ML estimates for known or invented materials (not calculations):

crystal & space group & case & theory & remark & result \\
\hline
Na$_{2}$MnGeSe$_{4}$ & I$\bar{4}$ & - & ML-DFT-HSE06 & - & electronic part of the relative permittivity (ε$_{el}$) 4.7 \\
Cu₂MgSiTe₃S & Cm, no. 8 & point defect N_Te & ML-DFT-HSE06 & further charges may be stable & trap level E$_{t}$ − E$_{v}$ (0/-) 0.0 eV \\